{"compound": "Mg-doped Cu at 700 K", "method": "ML-r²SCAN", "free energy of grain boundary segregation [eV]": -0.45}